Learned estimates of DFT results for possibly hypothetical materials:

At the ML-DFT (r2SCAN) level, LiZnP3O9 in P212121 shows an estimated band-gap deformation potential dE_g/d ln V of -3.89 eV.
At the ML-r2SCAN+U level, GaSbO$_4$ (gallium antimonate) in C2/c shows an estimated band-gap deformation potential dE_g/d ln V of -7.33 eV.
At the ML-r2SCAN+rVV10 level, ordered In$_{1.5}$Al$_{0.5}$Te$_3$ in P2$_1$/m shows an estimated band-gap deformation potential dE_g/d ln V of 0.10 eV.
According to ML-r2SCAN+U, Gd$_4$Sr$_4$O$_{11}$ in Pbam has an estimated band-gap deformation potential dE_g/d ln V of 0.10 eV.
According to ML-DFT (r2SCAN), RaSc2O4 in C2/c has an estimated band-gap deformation potential dE_g/d ln V of -1.23 eV.
According to ML-DFT (r2SCAN), CaMn$_2$F$_6$ in P4$_2$/mnm has an estimated band-gap deformation potential dE_g/d ln V of 1.29 eV.
At the ML-DFT (r2SCAN) level, Ba$_3$Co(CN)$_3$ in P6$_3$/m shows an estimated band-gap deformation potential dE_g/d ln V of -0.47 eV.
At the ML-r2SCAN+rVV10 level, Mn$_2$SeS$_6$ in C2/m shows an estimated band-gap deformation potential dE_g/d ln V of 1.96 eV.
According to ML-r2SCAN+U, HgSbO$_3$ in P4$_1$2$_1$2 has an estimated band-gap deformation potential dE_g/d ln V of -3.67 eV.
According to ML-r2SCAN+rVV10, Tl2TcF6 in Fm-3m has an estimated band-gap deformation potential dE_g/d ln V of 1.30 eV.
According to ML-DFT (r2SCAN), BaCaTa$_2$O$_7$ in Immm has an estimated band-gap deformation potential dE_g/d ln V of -1.34 eV.
According to ML-DFT (r2SCAN), SrHf(PO$_4$)$_2$ in C2/m has an estimated band-gap deformation potential dE_g/d ln V of -0.67 eV.
At the ML-DFT (r2SCAN) level, Na$_2$Cu(NO$_3$)$_4$ in P2$_1$/c shows an estimated band-gap deformation potential dE_g/d ln V of 0.03 eV.
At the ML-r2SCAN+rVV10 level, Ba3Ga2Sb4 in C2/c shows an estimated band-gap deformation potential dE_g/d ln V of 1.26 eV.
According to ML-r2SCAN+rVV10, Cd(NH3)2Cl2 in Cmcm has an estimated band-gap deformation potential dE_g/d ln V of -1.34 eV.
At the ML-r2SCAN+rVV10 level, NaBeAs in P4/nmm shows an estimated band-gap deformation potential dE_g/d ln V of -0.10 eV.
At the ML-DFT (r2SCAN) level, Pb$_4$Lu$_2$O$_7$ in Iba2 shows an estimated band-gap deformation potential dE_g/d ln V of 2.85 eV.
At the ML-r2SCAN+rVV10 level, Cs$_4$Rb$_2$Ge$_3$Se$_9$ in P2$_1$ shows an estimated band-gap deformation potential dE_g/d ln V of -0.45 eV.
According to ML-DFT (r2SCAN), Zn$_3$Ge$_2$O$_7$ in Cmc2$_1$ has an estimated band-gap deformation potential dE_g/d ln V of -8.48 eV.
At the ML-DFT (r2SCAN) level, ZnSnSe$_3$ in I-42d shows an estimated band-gap deformation potential dE_g/d ln V of -0.51 eV.
According to ML-DFT (r2SCAN), AgGa3As2Se2 in P-4m2 has an estimated band-gap deformation potential dE_g/d ln V of -4.44 eV.
According to ML-r2SCAN+rVV10, TaNb2H18C27O9 in P-1 has an estimated band-gap deformation potential dE_g/d ln V of 0.17 eV.
At the ML-DFT (r2SCAN) level, Ba$_2$TiTa$_2$WO$_{12}$ in P3 shows an estimated band-gap deformation potential dE_g/d ln V of -0.41 eV.
According to ML-r2SCAN+rVV10, SrCuInSe3 in Fdd2 has an estimated band-gap deformation potential dE_g/d ln V of -2.43 eV.
According to ML-r2SCAN+rVV10, Rb$_2$Cu$_2$SnTe$_4$ in P-1 has an estimated band-gap deformation potential dE_g/d ln V of 0.78 eV.
According to ML-DFT (r2SCAN), Cu$_2$HgO$_3$ in Pmmn has an estimated band-gap deformation potential dE_g/d ln V of -0.22 eV.
At the ML-r2SCAN+rVV10 level, Ga$_2$TeF$_4$ in P2$_1$/m shows an estimated band-gap deformation potential dE_g/d ln V of 1.25 eV.
According to ML-r2SCAN+rVV10, GaAsS₃ in Pnma has an estimated band-gap deformation potential dE_g/d ln V of -0.12 eV.
According to ML-r2SCAN+rVV10, Sn$_2$S$_5$ in P2$_1$2$_1$2$_1$ has an estimated band-gap deformation potential dE_g/d ln V of -0.01 eV.
According to ML-DFT (r2SCAN), Sr7Si6Sn8Ge16 in Imm2 has an estimated band-gap deformation potential dE_g/d ln V of 1.12 eV.
According to ML-r2SCAN+U, SrB$_3$V$_4$O$_{12}$ in Pm has an estimated band-gap deformation potential dE_g/d ln V of 1.01 eV.